ML estimates for known or invented materials (not simulated directly):

We ran ML-r²SCAN+rVV10 with HSE06 band edges on single-layer MoSSe (S side down) on a HfSiS electrode (remark: this method failed a lab check) and found that its electron barrier is 0.48 eV. We ran ML-r²SCAN+rVV10 with HSE06 band edges on monolayer GaTe on Ru(0001) (remark: this method failed a lab check) and found that its electron barrier is 0.75 eV. When single-layer InSe on a MoSi₂ (110) electrode is calculated with ML-r²SCAN+rVV10 with HSE06 band edges (remark: this method failed a lab check), the electron barrier is 0.24 eV. When monolayer WSi2N4 on Td-WTe2 is calculated with ML-r²SCAN+rVV10 with HSE06 band edges (remark: this method failed a lab check), the electron barrier is 1.58 eV. When single-layer MoSSe (S side down) on an Al (100) electrode is calculated with ML-r²SCAN+rVV10 with HSE06 band edges (remark: this method failed a lab check), the electron barrier is 0.39 eV. When single-layer SnO on an Au (111) electrode is calculated with ML-r²SCAN+rVV10 with HSE06 band edges (remark: this method failed a lab check), the electron barrier is 1.49 eV. We ran ML-r²SCAN+rVV10 with HSE06 band edges on single-layer PtS₂ on an Ag (110) electrode (remark: this method failed a lab check) and found that its electron barrier is 0.77 eV. We ran ML-r²SCAN+rVV10 with HSE06 band edges on monolayer GaTe on Os(10-10) (remark: this method failed a lab check) and found that its electron barrier is 0.85 eV. We ran ML-r²SCAN+rVV10 with HSE06 band edges on single-layer MoTe₂ on a Pd (110) electrode (remark: this method failed a lab check) and found that its electron barrier is 0.85 eV. We ran ML-r²SCAN+rVV10 with HSE06 band edges on single-layer BiOI on a NbN (100) electrode (remark: this method failed a lab check) and found that its electron barrier is -0.77 eV. When single-layer WSSe (S side down) on an Au (110) electrode is calculated with ML-r²SCAN+rVV10 with HSE06 band edges (remark: this method failed a lab check), the electron barrier is 0.48 eV. When single-layer GaS on a NiSi₂ (110) electrode is calculated with ML-r²SCAN+rVV10 with HSE06 band edges (remark: this method failed a lab check), the electron barrier is 1.08 eV. We ran ML-r²SCAN+rVV10 with HSE06 band edges on single-layer SnS₂ on a Ru (112̄0) electrode (remark: this method failed a lab check) and found that its electron barrier is 0.73 eV. When single-layer phosphorene on a Ru (112̄0) electrode is calculated with ML-r²SCAN+rVV10 with HSE06 band edges (remark: this method failed a lab check), the electron barrier is 0.68 eV. When single-layer SnO on a ZrSiS electrode is calculated with ML-r²SCAN+rVV10 with HSE06 band edges (remark: this method failed a lab check), the electron barrier is 2.55 eV. When single-layer SnO on an AuAl₂ (111) electrode is calculated with ML-r²SCAN+rVV10 with HSE06 band edges (remark: this method failed a lab check), the electron barrier is 1.62 eV. When single-layer GeS on a PdTe₂ electrode is calculated with ML-r²SCAN+rVV10 with HSE06 band edges (remark: this method failed a lab check), the electron barrier is 1.44 eV. When monolayer HfS2 on NiTe2 is calculated with ML-r²SCAN+rVV10 with HSE06 band edges (remark: this method failed a lab check), the electron barrier is 0.28 eV. When single-layer SnS on a TaN (110) electrode is calculated with ML-r²SCAN+rVV10 with HSE06 band edges (remark: this method failed a lab check), the electron barrier is 1.06 eV. We ran ML-r²SCAN+rVV10 with HSE06 band edges on single-layer ZrSe₃ on a Co (0001) electrode (remark: this method failed a lab check) and found that its electron barrier is 0.20 eV. We ran ML-r²SCAN+rVV10 with HSE06 band edges on single-layer GaTe on an Ir (111) electrode (remark: this method failed a lab check) and found that its electron barrier is 0.82 eV. When single-layer PbI₂ on a Zn (101̄0) electrode is calculated with ML-r²SCAN+rVV10 with HSE06 band edges (remark: this method failed a lab check), the electron barrier is 0.01 eV. We ran ML-r²SCAN+rVV10 with HSE06 band edges on monolayer ZrSe2 on TiC(100) (remark: this method failed a lab check) and found that its electron barrier is 0.25 eV. We ran ML-r²SCAN+rVV10 with HSE06 band edges on single-layer BiOCl on a TaC (100) electrode (remark: this method failed a lab check) and found that its electron barrier is -0.49 eV.